Estimated by a model fitted to DFT

Pnma SrNbO3(010) on P21/c Pb2O3(10-1)
functional: surrogate r²SCAN+rVV10
remark: this method failed a lab check: work of separation
W_sep: 3.16 J m⁻²

P63/mmc Os(10-11) deposited on Cmcm TlI(010)
functional: surrogate r²SCAN+rVV10
remark: this method failed a lab check: work of separation
W_sep: 1.12 J m⁻²

CeO2(110)–Ta(110) interface
functional: surrogate r²SCAN+rVV10
remark: this method failed a lab check: a work of adhesion's change between two substrates
W_sep: 3.02 J m⁻²

Fm-3m Pb(111) deposited on P6322 Ni3N(11-21)
functional: surrogate r²SCAN+rVV10
W_sep: 2.25 J m⁻²

P63/mmc Ti2GaN(10-10) deposited on P42/mnm MgF2(100)
functional: surrogate r²SCAN+rVV10
remark: this method failed a lab check: work of separation
W_sep: 0.81 J m⁻²

Pbam Y4C5(110) deposited on P-62m Pt2Ge(10-10)
functional: surrogate r²SCAN+rVV10
W_sep: 2.94 J m⁻²

P42/ncm AuBr(001) on P42/mbc PdSe(001)
functional: surrogate r²SCAN+rVV10
W_sep: 0.44 J m⁻²

Fm-3m TiC(100) deposited on R-3c TeO3(12-32)
functional: surrogate r²SCAN+rVV10
remark: this method failed a lab check: work of separation
W_sep: 2.66 J m⁻²

C2/m Nb6C5(11-1) on P63/mmc Na3Sb(0001)
functional: surrogate r²SCAN+rVV10
remark: this method failed a lab check: work of separation
W_sep: 1.24 J m⁻²

P63/mmc Re(10-10) deposited on Fm-3m SrSe(100)
functional: surrogate r²SCAN+rVV10
remark: this method failed a lab check: work of separation
W_sep: 1.6 J m⁻²

P63mc KSnAs(10-10) deposited on P4/nmm AgLaOS(001)
functional: surrogate r²SCAN+rVV10
W_sep: 1.19 J m⁻²

Im-3m Ta(100) on Pm-3n V3Si(100)
functional: surrogate r²SCAN+rVV10
W_sep: 4.93 J m⁻²

Imma NiFe2O4(100) [spinel (110)] deposited on F-43m ZnSe(110)
functional: surrogate r²SCAN+rVV10
W_sep: 1.21 J m⁻²

Fm-3m PtSn2(110) on Pm-3m PdCu3(110)
functional: surrogate r²SCAN+rVV10
W_sep: 2.46 J m⁻²

P42/nmc Nb4O5(100) deposited on Fm-3m Ca(100)
functional: surrogate r²SCAN+rVV10
W_sep: 2.71 J m⁻²

P4/mmm Sr2Nb5O9(001) deposited on I4/mcm Zr2Si(001)
functional: surrogate r²SCAN+rVV10
W_sep: 2.82 J m⁻²